# Surrogate-model predictions

## a-Si-Te-Se (29 at.% Te and 28 at.% Se, balance Si)
ML-r2SCAN+rVV10 results
remark: a learned potential made the glass
Young's modulus of elasticity: 22 GPa

## Ge/Si0.6875Ge0.1875Sn0.125 on AlAs0.25P0.75(110)
ML-HSE06 with spin–orbit coupling results
remark: this method failed a lab check
VBO (Ge − Si0.6875Ge0.1875Sn0.125): 0.4 eV

## a-ZrO2 with a crystalline W3Ti metal gate, with 7 O/nm² at the interface
ML-DFT (r2SCAN) results
remark: a learned potential made the glass
unrelaxed work of adhesion: 3.3 J m-2

## (10-12) hexagonal GaHgLu surface (P-62m, #189)
ML-DFT (r2SCAN) results
workfunction: 4.0 eV

## a-Te-As-Se (13 at.% As and 6 at.% Se, balance Te)
an ML model of a learned potential results
mass density: 5.6 g/cc

## tetragonal Al4C2SSe (I-4, #82), Mg dopant on an Al site
an ML model of the study of a defect (r2SCAN, against HSE06's band edges) results
remark: further charges may be stable
E_f(defect) at EF = (EV + EC)/2 for the most favorable chemical potentials: 2.6 eV

## orthorhombic C16H16HgO5S (Cmc21, #36)
ML-hybrid DFT (HSE06) results
estimated band gap: 3.9 eV

## 2L-SbPO4
ML-r2SCAN+rVV10 results
remark: this method failed a lab check
W_sep: 0.38 J m-2

## P63/mmc CuScO2(11-20) on F-43m SiC(110)
ML-r2SCAN+rVV10 with HSE06 band edges results
VBO (CuScO2 − SiC): -0.3 eV

## monoclinic Be2NiO8Ta2 (C2/c, #15)
ML-r2SCAN+U and HSE06 results
εs: 15

## (110) orthorhombic Ca2MoS4 surface (Cmmm, #65), from the bulk band edges
ML-DFT (r2SCAN) results
IP: 3.2 eV

## Ag2Cu2SbO6 (C2/m)
ML-hybrid DFT (HSE06) results
estimated band gap: 0.0 eV

## TiN(110)/PdS2 monolayer contact
ML-r2SCAN+rVV10 with HSE06 band edges results
remark: this method failed a lab check
Schottky barrier to the conduction band: 0.9 eV

## NiAl(110)/MgGa2O4(001) (spinel structure) interface
ML-r2SCAN+rVV10 results
remark: this method failed a lab check
ideal work of separation: 0.9 J m-2

## trigonal CSeTiZr (P-3m1, #164)
ML-DFT (r2SCAN) results
bulk modulus K: 163 GPa

## Si21.5Sr6.9Ta6.2O65.4 glass
ML-hybrid DFT (HSE06) results
remark: a learned potential made the glass
estimated Eg including tail states: 5.2 eV